1. Ca2Mg2TiCd14Se20 [Cm], Mg on Cd's site, in the growth that favours it most: ML-r²SCAN with HSE06 band edges (remark: further charges may be stable) formation energy (EF = Eg/2) 0.0 eV
2. Ag2Pt7Ba3 [R-3m, no. 166]: ML-r2SCAN estimated band gap Eg 0.0 eV
3. Rh(111) on top of ZrSi2(001): ML-r²SCAN+rVV10 (remark: this method failed a lab check) work of separation W_sep 4.8 J/m2
4. Sn2InCuPt3Hf3 [Imm2, no. 44], neutral Pt vacancy defect, Pt-rich: ML-r2SCAN ΔEf 3.5 eV
5. Zn5ZrY4 [P4/mmm, no. 123]: ML-r2SCAN bare plasma frequency ωpl 3.2 eV
6. GaZnAgS3 [C222, no. 21]: ML-r2SCAN ε_inf 6.0
7. antiperovskite Ti3AlN(111) on rhombohedral YOF(0001): ML-r²SCAN+rVV10 (remark: this method failed a lab check) work of separation W_sep 0.8 J/m2
8. LaGaO3/PbHf0.5Ti0.5O3 on YLuO3(001): an ML model of a dielectric-dependent hybrid + spin-orbit coupling (remark: this method failed a lab check) conduction-band edge of the second layer above that of the first layer -1.3 eV